Estimates, from a fitted model

Columns: ML-estimated atomic volume [Å³ per atom]; ML-estimated bulk modulus [GPa]; ML-estimated shear modulus [GPa]
KAlPHO5: 11.0 67 48.4
NaPH5C2O4: 10.1 19 11.0
NiAs2S6: 19.9 31 21.3
hexagonal KB9Rh2 (P6/mmm): 9.7 180 124
CsSb3: 43 12 6.7
CoH4(BrO)2: 13.7 22 12.1
cubic Ca2ScAl3O8 (Pn-3m): 13.2 110 48.7
BaC6O6S2Ag5: 15.4 34 14.8